These calculated values have been blurred a little, so none is exact

| Compound | Space group | Case | Theory | Remark | Result |
|---|---|---|---|---|---|
| hexagonal BN | - | Mg diffusing interstitially, q=+2 | approximate DFT-r2SCAN | - | migration barrier in the (0 0 1) plane 0.94 eV |
| bixbyite In2O3 | Ia-3 | complex of a Si-for-In substitution and a vacancy on the In sublattice (SiIn–VIn) | approximate DFT-HSE06 | - | E_bind (positive means attraction) for neutral pair from neutral constituents 2.09 eV |
| monoclinic ZrO2 | P21/c | complex of a Ta-for-Zr substitution and a vacancy on the O sublattice (TaZr–VO) | approximate DFT-HSE06 | - | E_bind (positive means attraction) for (Ta_Zr–V_O)[+3] from Ta_Zr[+1] + V_O[+2] -0.44 eV |
| bixbyite Y2O3 | - | complex of an Al-for-Y substitution and a Si-for-Y substitution (AlY–SiY) | approximate DFT-HSE06 | - | E_bind (positive means attraction) for (Al_Y–Si_Y)[+1] from Al_Y[0] + Si_Y[+1] 0.7 eV |
| diamond cubic Si | Fd-3m | complex of substitutional Pt and substitutional Zn (PtSi–ZnSi) | approximate DFT-HSE06 | at or just beyond a band edge in HSE06 | (-2/-1) double acceptor level above the valence band 1.63 eV |
| 2H-WS2 | - | complex of a N-for-S substitution and the H interstitial (N_S–H_i) | approximate DFT-HSE06 | - | E_bind (positive means attraction) for EF = Ev + Eg/2 3.06 eV |
| rhombohedral LaAlO3 | - | complex of a N-for-O substitution and a vacancy on the O sublattice (NO–VO) | approximate DFT-HSE06 | N_O–v_O(+6) may not be converged; N_O–v_O(+5) may not be converged | (+5/+6) transition level above the valence band -0.01 eV |
| zinc-blende AlAs | - | Ga diffusing interstitially, q=+1 | approximate DFT-HSE06 | - | migration barrier for 3D diffusion 1.18 eV |
| α-quartz SiO2 | - | Ar diffusing interstitially, q=0 | approximate DFT-HSE06 | - | migration energy along [0 0 1] 0.74 eV |
| monoclinic HfO2 | - | complex of a C-for-O substitution and a Sr-for-Hf substitution (CO–SrHf) | approximate DFT-HSE06 | the host may rearrange around C_O–Sr_Hf(+1) | E_bind (positive means attraction) for (C_O–Sr_Hf)[+1] from C_O[+3] + Sr_Hf[-2] 1.87 eV |
| alpha-Al2O3 | R-3c | vacancy of Al next to a vacancy of O | approximate DFT-HSE06 | v_Al–v_O(+3) can rearrange into a lower defect; the host may rearrange around v_Al–v_O(+3); the host may rearrange around v_Al(+1); v_Al can rearrange into a lower defect | E_bind (positive means attraction) for (V_Al–V_O)[+3] from V_Al[+1] + V_O[+2] 1.45 eV |
| CaF2 | Fm-3m | complex of a La-for-Ca substitution and a vacancy on the F sublattice (LaCa–VF) | approximate DFT-HSE06 | - | E_bind (positive means attraction) for (La_Ca–V_F)[-1] from La_Ca[0] + V_F[-1] 0.55 eV |
| w-AlN | - | complex of a Ge-for-Al substitution and a Si-for-Al substitution (GeAl–SiAl) | approximate DFT-HSE06 | - | (-2/0) transition level above the valence band 5.35 eV |
| wurtzite ZnO | P63mc | Li on Zn's site next to S on O's site | approximate DFT-HSE06 | - | (-1/+1) transition level above the valence band 1.37 eV |
| Si2N2O | Cmc21 | complex of a vacancy on the Si sublattice and the H interstitial (V_Si–H_i) | approximate DFT-HSE06 | v_Si–H_i(-3) may not be converged; the host may rearrange around v_Si(-2); v_Si can rearrange into a lower defect | E_bind (positive means attraction) for (V_Si–H_i)[-3] from V_Si[-2] + H_i[-1] 4.08 eV |
| wurtzite GaN | - | complex of an Al-for-Ga substitution and the F interstitial (Al_Ga–F_i) | approximate DFT-HSE06 | Al_Ga–F_i can rearrange into a lower defect; F_i can rearrange into a lower defect | E_bind (positive means attraction) for (Al_Ga–F_i)[+1] from Al_Ga[0] + F_i[+1] 0.27 eV |
| 4H-SiC | P63mc | complex of a B-for-Si substitution and a vanadium-for-Si substitution | approximate DFT-HSE06 | - | E_bind (positive means attraction) for neutral pair from neutral constituents 1.43 eV |
| α-SnO | P4/nmm | vacancy on the O sublattice (VO) | approximate DFT-HSE06 | - | (0/+2) transition level above the valence band 0.16 eV |
| ordered Hf0.5Zr0.5O2 | Pc | complex of a La-for-Zr substitution and an Y-for-Zr substitution (LaZr–YZr), an ordered alloy | approximate DFT-HSE06 | the host may rearrange around La_Zr–Y_Zr(+2); the host may rearrange around La_Zr–Y_Zr(+1) | (+1/+2) double donor level above the valence band 0.56 eV |
| InGaZnO4 | P2/m | complex of a Sn-for-In substitution and a vacancy on the Ga sublattice (SnIn–VGa), an ordered alloy | approximate DFT-HSE06 | - | (-2/-1) double acceptor level above the valence band 1.28 eV |
| rock-salt MgO | - | complex of a N-for-O substitution and the H interstitial (N_O–H_i) | approximate DFT-HSE06 | - | E_bind (positive means attraction) for neutral pair from neutral constituents 5.33 eV |
| zinc-blende GaAs | F-43m | B on Ga's site next to a vacancy of As | approximate DFT-HSE06 | B_Ga–v_As can rearrange into a lower defect | (+1/+3) transition level above the valence band 0 eV |
| zinc-blende BAs | - | Pd diffusing interstitially, q=0 | approximate DFT-HSE06 | - | migration barrier for 3D diffusion 1.06 eV |
| beta-Ga2O3 | C2/m | Fe on Ga's site | approximate DFT-HSE06 | - | (0/+1) donor level above the valence band 0.52 eV |
| cubic Sc2O3 | Ia-3 | complex of a F-for-O substitution and the H interstitial (F_O–H_i) | approximate DFT-HSE06 | - | (-2/-1) double acceptor level above the valence band 5.87 eV |
| sphalerite ZnSe | - | complex of a N-for-Se substitution and a vacancy on the Zn sublattice (NSe–VZn) | approximate DFT-HSE06 | N_Se–v_Zn can rearrange into a lower defect | (-3/-2) triple acceptor level above the valence band 2.65 eV |